ML estimates for known or invented materials (not calculations)

The (0001) face of YHSe (P-6m2, #187) (from the bulk band edges) was studied in ML-HSE06, where its ionisation energy equals 6.42 eV.

Within ML-r2SCAN on a learned potential's paths, Nb diffusion via vacancies in Nb5PtSn3 (P63/mcm, #193) (path: the easiest) is found to have a diffusion energy barrier of 1.76 eV.